| Crystal | Space group | System | Theory | Remark | Result |
|---|---|---|---|---|---|
| ErCu3O2(SeO3)2N | Pmmn | - | ML-r²SCAN | 4f moments left out | logarithmic volume derivative of the magnetic moment 0.10 |
| Sc3Te6Y | Pnnm, no. 58 | - | ML-r2SCAN+rVV10 | - | cohesive energy 4.67 eV/atom |
| Mn4O9Ta2 | P-3c1, no. 165 | - | ML-r2SCAN+U | - | m_h* (∥ c) 8.3 mₑ |
| BiCd3K2Mg4O14 | I4/mmm, no. 139 | - | ML-r²SCAN | - | CIELAB lightness 40.9 |
| hexagonal Pt2B(0001)/monoclinic Pt6Si5(001) stack | - | - | ML-r2SCAN+rVV10 | - | contact potential difference Φ(Pt2B) − Φ(Pt6Si5) 0.29 eV |
| Rb3Sc3SnAs2O11 | P-3m1 | - | ML-r²SCAN | - | E_bind of the hole polaron 296 meV |
| hexagonal Ti5Si3(10-10)/Ag4GeO4(110) (P42/n) Schottky contact | - | - | ML-r2SCAN+rVV10 with HSE06 band edges | this method failed a lab check | p-SBH 1.42 eV |
| Co13CuLa5Ru3 | P21/m, no. 11 | - | ML-r²SCAN | - | density of states at the Fermi level 0.63 per eV per atom |
| BiKTe2 | R-3m, no. 166 | - | ML-r2SCAN+rVV10 and r2SCAN | - | dimensionless Fröhlich hole–phonon coupling constant 2.39 |
| GeHo6Ni2 | Amm2, no. 38 | - | ML-r²SCAN | - | minimum unscreened ħω_p over polarizations 1.57 eV |
| Ni2SnU2 | P4/mbm, no. 127 | - | ML-r²SCAN | - | elastic modulus c44 45.6 GPa |
| Si2Te2Mo2Se3S3 | P-1 | - | ML-r2SCAN shifted to the HSE06 gap + spin-orbit coupling | - | birefringence (λ = 589 nm) 0.95 |
| ZrTa2C3 | C2/m | (131) surface | ML-r²SCAN | - | isotropic surface stress f (tensile positive) 3.50 N/m |
| Ba2In5Ge3 | P-4m2 | - | ML-r²SCAN | - | elastic modulus c66 16.8 GPa |
| Ga2LaNa2Th | P-3m1, no. 164 | - | ML-r²SCAN | - | reflectivity for light of wavelength 550 nm 59.1 % |
| In3Mg2Sc2 | P-1, no. 2 | - | ML-r²SCAN | - | interband part of Im ε(ω) at a photon energy of 1 eV 40.7 |